Estimates, from a fitted model

For each compound: ML-estimated volume per atom [Å³]; ML-estimated formation energy [eV/atom]; ML-estimated linear thermal expansion coefficient [ppm/°C]; ML-estimated bulk modulus [GPa]
Ag2WH2O3F4: 12.4 -1.7 20.3 38.6
MnFe2P3H4NO14: 10.6 -1.9 9.4 73
ZrIn1.75Sn0.25: 22 -0.44 13.9 86
K2NiH4S2O10: 11.5 -1.6 23.3 36.5
NdAs2Rh3: 16.7 -0.9 12.2 151
Ba8H4S2INO: 27 -1.5 17.1 32.4
Sr3DyIr2O9: 13.5 -2.4 8.8 155
Ba3Bi2Br6Cl6: 32 -1.9 24.9 24.5